ML estimates for possibly hypothetical materials (not simulated directly)

Calculations on tetragonal MgPtMoO6 [P4_2nm, #102] with ML-r²SCAN yield an estimated lowest direct bandgap of 0.76 eV.
Calculations on orthorhombic Sc3AuO6 [Cmc2_1, #36] with ML-HSE06 yield an estimated lowest direct bandgap of 3.55 eV.
Calculations on the (100) surface plane of triclinic V13Ni13Pd2Rh2 [P-1, #2] with ML-r²SCAN yield a mean tensile surface stress (τ11 + τ22)/2 of 1.91 N/m.
With ML-r²SCAN+rVV10, we obtain for rhombohedral Sr3La3Ni6Hg2Sb10 [R3, #146] a minimum plasma frequency of 1.51 eV.
Calculations on monoclinic La5S6 [C2/m, #12] with ML-r²SCAN+rVV10 yield a width of the energy range where the principal components of Re ε differ in sign of 0.000 eV.
Calculations on monoclinic MgAg4F6 [P2_1/m, #11] with ML-r²SCAN yield a transverse speed of sound of 1.47 km s⁻¹.
Calculations on P6/mmm SrAg5(10-10) on F-43m ZnTe(100) with ML-r²SCAN+rVV10 yield an interface dipole Δ of -1.08 eV.
With ML-r²SCAN+rVV10, we obtain for hexagonal Y2ZnSe4 [P6_3mc, #186] a stiffness matrix element C11 of 96 GPa.
Calculations on orthorhombic AuMg4Al2 [Cmmm, #65] with ML-r²SCAN yield a width of the energy range where the principal components of Re ε differ in sign of 0.000 eV.
Calculations on orthorhombic Ca4MgBeO6 [Imm2, #44] with ML-r²SCAN yield a mass density of 3.33 g/cm^3.
Calculations on orthorhombic Sc6C4Sb [Cmcm, #63] with ML-r²SCAN yield a reflectance at 633 nm of 42.5 %.
Calculations on TiHf9O20 [C2/m] (at 300 K) with ML-r²SCAN yield an anharmonic phonon linewidth as a percentage of phonon frequency (weighted by heat capacity) of 2.25.